Surrogate-model predictions

When a C atom occupying an As site paired with Ga in place of one As atom in zinc-blende GaAs (space group F-43m) is calculated with ML-HSE06, the binding energy (positive if they attract) (Fermi level at the conduction band's bottom) is -0.47 eV.
When the C_Al-Ta_Al complex in zinc-blende AlAs (space group F-43m) is calculated with estimated HSE06 (remark: shallow levels aren't counted), the location of ε(+3/+2) above the valence band edge is 0.51 eV.
We ran ML-estimated HSE06 on an extra C atom between lattice sites directly beside the Si_Hf substitutional defect in hafnon (HfSiO4) and found that its binding energy at E_F = the conduction band's bottom is -1.69 eV.
When Ni interstitial [+1] in Al2O3 (θ-phase) is calculated with ML-estimated r2SCAN, the long-range migration barrier is 0.16 eV.